Output of a DFT surrogate for materials that may not exist (not simulated directly):

trigonal NaY6Al3S14(2-1-11) surface (space group P3, no. 143) | ML-r2SCAN+rVV10 | surface energy γ: 0.87 J m⁻²
amorphous Co36Fe20Ta33Nb11 | ML-r²SCAN (remark: a learned potential made the glass) | formation energy per atom (E_form): 0.08 eV atom⁻¹
orthorhombic Mn2AgGa3 (space group Pmm2, no. 25) | ML-r²SCAN | incompressibility: 85 GPa
monoclinic Rb2CaSn2Se4 (space group C2/m, no. 12) | ML-r2SCAN+rVV10 | average electron effective mass: 0.36 m₀